These calculated values have been blurred a little, so none is exact

1. monoclinic zirconium oxide, Ge_Zr-La_Zr complex: approximate HSE06 (remark: the host may rearrange around La_Zr(+1)) complex binding energy (positive if bound) for Ge_Zr• + La_Zr• → (Ge_Zr-La_Zr)•• 0.55 eV
2. o-hafnium dioxide (space group Pca2₁), La_Hf-Sr_Hf complex: approximate HSE06 (remark: the host may rearrange around La_Hf–Sr_Hf(0)) complex binding energy (positive if bound) for La_Hf× + Sr_Hf× → (La_Hf-Sr_Hf)× 0.48 eV
3. 4H-carborundum, Cl_C-V_C complex: approximate HSE06 (remark: Cl_C–v_C(+4) may not be converged) complex binding energy (positive if bound) for Cl_C••• + V_C• → (Cl_C-V_C)•••• -0.43 eV
4. HfZrO4 (space group Pc), Si on Hf's site next to Si on Hf's site, an ordered alloy: approximate HSE06 complex binding energy (positive if bound) for Fermi level in the middle of the gap 0.85 eV
5. wurtzite gallium(III) nitride (space group P6₃mc), O_N-Hᵢ complex: approximate HSE06 complex binding energy (positive if bound) for O_N• + Hᵢ′ → (O_N-Hᵢ)× 1.01 eV
6. indium gallium zinc oxide (space group P2/m), Al_Zn-V_O complex, ordered alloy phase: approximate HSE06 complex binding energy (positive if bound) for Fermi level in the middle of the gap -0.7 eV
7. diamond cubic elemental silicon, C_Si-Zn_Si complex: approximate HSE06 complex binding energy (positive if bound) for Fermi level in the middle of the gap 0.83 eV
8. theta-aluminium oxide, F_O-Mg_Al complex: approximate HSE06 complex binding energy (positive if bound) for F_O• + Mg_Al′ → (F_O-Mg_Al)× 0.76 eV
9. HfSiO4 (space group I41/amd), Ti on Hf's site next to interstitial H: approximate HSE06 complex binding energy (positive if bound) for Ti_Hf′ + Hᵢ′ → (Ti_Hf-Hᵢ)′′ 0.11 eV
10. 2H-molybdenum(IV) sulfide, C_S-P_S complex: approximate HSE06 (remark: C_S–P_S(-2) has its parts in two layers) complex binding energy (positive if bound) for C_S′ + P_S′ → (C_S-P_S)′′ -0.17 eV
11. zinc-blende gallium(III) arsenide, As_Ga-As_Ga complex: approximate HSE06 (remark: the host may rearrange around As_Ga–As_Ga(0)) complex binding energy (positive if bound) for As_Ga× + As_Ga× → (As_Ga-As_Ga)× 0.01 eV
12. CuAu-I ordered InGaAs2 (space group P-4m2), Te on As's site next to a vacancy of As, an ordered alloy: approximate HSE06 complex binding energy (positive if bound) for Te_As• + V_As• → (Te_As-V_As)•• 0.07 eV
13. hexagonal lanthanum(III) oxide (space group P3̄m1), Oᵢ-Oᵢ complex: approximate HSE06 complex binding energy (positive if bound) for Oᵢ′′ + Oᵢ× → (Oᵢ-Oᵢ)′′ 0.09 eV
14. zinc-blende ZnS (space group F-43m), Na on Zn's site next to Na on Zn's site: approximate HSE06 complex binding energy (positive if bound) for Na_Zn′ + Na_Zn′ → (Na_Zn-Na_Zn)′′ -0.38 eV
15. diamond-cubic Ge (space group Fd-3m), Bi on Ge's site next to S on Ge's site: approximate HSE06 (remark: a level of Bi_Ge–S_Ge(0) may be missing) complex binding energy (positive if bound) for neutral defects 1.67 eV
16. wurtzite zinc(II) oxide, Li_Zn-S_O complex: approximate HSE06 (remark: Li_Zn–S_O(+5) can rearrange into a lower defect; Li_Zn–S_O(+5) may not be converged; a level of Li_Zn(0) may be missing; Li_Zn probably holds its hole too weakly here; the host may rearrange around S_O(+2)) complex binding energy (positive if bound) for Li_Zn× + S_O•• + 3 h⁺ → (Li_Zn-S_O)••••• 3.35 eV